TaNbWMn (space group P4mm, No. 99) by ML-DFT (r2SCAN) → absorptance averaged over the solar spectrum in the opaque limit 38.1 %
SrSi2 (space group I4_1/amd, No. 141) by ML-DFT (r2SCAN) → absorptance averaged over the solar spectrum in the opaque limit 44.8 %
HfZr3Ir2 (space group P4mm, No. 99) by ML-DFT (r2SCAN) → absorptance averaged over the solar spectrum in the opaque limit 41.4 %
Ba2La4Zn3Sb9Rh12 (space group I4mm, No. 107) by ML-DFT (r2SCAN) → absorptance averaged over the solar spectrum in the opaque limit 48.6 %